# Learned estimates of DFT results for real and hypothetical materials

Crystal; Symmetry; Functional; Predicted bandgap [eV]
Ba2SbF; #166; ML-G0W0 with spin-orbit coupling; 1.61
Be4Al2SiPb15O30; #54; ML-hybrid DFT (HSE06); 1.99
CdInAlSe3S; #1; ML-hybrid DFT (HSE06); 2.55
Ba2AgGe9N13; #18; ML-DD-r2SCANH; 3.52
RbWF6; P-1; ML-hybrid DFT (HSE06); 1.99
YScFe4Bi2O12; C2/c; ML-hybrid DFT (HSE06); 3.27
FrLiF2; #15; ML-hybrid DFT (HSE06); 7.54
CuSiP2; #122; ML-hybrid DFT (HSE06); 0.00
Sn13Te10S3; #146; ML-DD-r2SCANH with spin-orbit coupling; 0.46
C2H2Fr2N10; #19; ML-hybrid DFT (HSE06); 5.40
NaLiUBr6; #163; ML-hybrid DFT (HSE06); 3.08
La3TiNb11Fe33; #10; ML-hybrid DFT (HSE06); 0.00
CaLa4Hf2MgSe12; #12; ML-G0W0 with spin-orbit coupling; 2.18
NaAgRe2O8; #12; ML-hybrid DFT (HSE06); 4.22
KGaTe2; #43; ML-GW (G₀W₀@r2SCAN); 2.83
K2RuCl6; #12; ML-hybrid DFT (HSE06); 1.81